Estimated by a model fitted to DFT

a Sb2Se3(100)/LiBr(100) junction was studied in ML-predicted r²SCAN+rVV10, where its work of separation equals 0.23 J/m².